This document contains no calculations or measurements, only machine-learned estimates of what each named method would give. Some random noise has been added.

As for Li (110) on Nb-terminated NbB2 (0001) (aluminium diboride structure) with 12.0 atoms/nm² of B where the two meet (remark: not checked against measurements), the relaxed work of adhesion with ML-predicted r2SCAN comes out at 2.5 J/m^2.
For the vacancy-dopant cluster Bi2Mg2V in Si (silicon), the ML-predicted HSE06 total binding energy (energy released on assembling the neutral cluster from isolated neutral defects) is 6.9 eV.
If ML-predicted HSE06 is used for the Va(N)–Mo(i) center in hexagonal boron nitride, the resulting pairing energy for neutral pair from neutral constituents (positive = bound) is 4.35 eV.
Density functional theory with ML-predicted r2SCAN puts the relaxed separation work (lower of the values for leaving the impurity on the film or on the substrate) for the Ga (010)/ThO2 (110) (fluorite structure) junction incorporating 10.9 B atoms per square nanometre (remark: not checked against measurements) at about 0.97 J/m^2.
With the ML-predicted HSE06 functional, the binding energy Eb (neutral defects, energy released on pairing) for a pair made of a ruthenium interstitial defect and an indium substitutional (Ru_i–In_Ge) in germanium works out to 1.31 eV.
If ML-predicted HSE06 is used for a vacancy with two S and one Zn on neighbouring lattice sites in elemental silicon (remark: all defects neutral), the resulting overall binding energy is about 7.42 eV.
The interfacial work of separation obtained with ML-predicted r2SCAN for LiAlO2 (100) (γ-LiAlO2 structure) covered first with a sheet density of 1.4e15 H atoms per cm² and then with Ru (0001) (remark: not checked against measurements) is about 0.4 J/m^2.
The ML-predicted r²SCAN+rVV10 result for the relaxed film-substrate work of separation of the Ta (110)-on-Ti5Si3 (10-10) (Mn5Si3 structure) interface carrying O at an areal density of 9.2 nm^-2 (remark: this method has passed no lab check, and failed one on pairs that react) is about 2.73 J/m^2.
ML-predicted r²SCAN+rVV10 puts the interfacial work of separation for VC (001) (rock salt structure) covered first with F at a coverage of 1 ML and then with Sn (100) (remark: this method has passed no lab check, and failed one on pairs that react) at 0.9 J/m^2.
For reference, the ML-predicted HSE06 pair binding energy for neutral defects (isolated defects minus complex) for Ba on Ge's site next to interstitial Ag in zinc-blende SiGe (F-43m, an ordered alloy) is 2.4 eV.
Estimated binding energy (positive if they attract) (between neutral defects) for the Al_Cu–Mg_Cu complex in cuprite cuprous oxide (ML-predicted HSE06): about 0.8 eV.
For ZnO (10-10) (wurtzite structure) covered first with an amount of Si equivalent to 2.43 ML and then with Bi (0001) (remark: this method failed a lab check: a work of adhesion's change between two substrates), ML-predicted r²SCAN+rVV10 gives the interfacial work of separation as 0.7 J/m^2.
The entry for the complex formed by W in an interstitial position and vanadium in an interstitial position in zinc-blende Si₀.₅Ge₀.₅ (F-43m, compositionally ordered alloy) records the ML-predicted HSE06 Eb (> 0 is attractive) for neutral pair from neutral constituents as 0.37 eV.
Note that the ML-predicted r2SCAN interfacial segregation energy (energy at the preferred interface site, taking the semiconductor interior as zero) for P on the Si sublattice located at the Si (001)/CuAl (relaxed from COD 9017528) boundary (remark: an idealized interface) is about -0.9 eV.
